ScNi2Pd4 in No. 71 was studied in ML-r2SCAN, where its average interband contribution to Im(ε) in the 800–2500 nm range equals 44.6.
Within ML-r2SCAN, VGa3Fe3Mo2Rh3 in No. 146 is found to have a P(EF) of -26 %.
Within ML-r2SCAN+rVV10 shifted to the HSE06 gap, CaSn5Te6 in C2/m is found to have a direct absorption coefficient at 589 nm of 86.3 per μm.
Within ML-r2SCAN, ZnFe4Se8 in Pbam is found to have an average speed of sound of 2.18 km s⁻¹.
Within ML-r2SCAN+rVV10 shifted to the HSE06 gap, TlNbS3 in No. 14 is found to have a direct absorption edge (α = 1 μm⁻¹) of 1.43 eV.
Within ML-r2SCAN, La8Mg3CuN7 in C2/m is found to have a crystal density of 5.93 g cm⁻³.
Within ML-r2SCAN, KLaMn(CN)6 in No. 163 is found to have a shear wave velocity of 2.13 km s⁻¹.
ZnBeSe2 in P3m1 was studied in ML-r2SCAN, where its band center of the strongest IR absorption equals 430 cm^-1.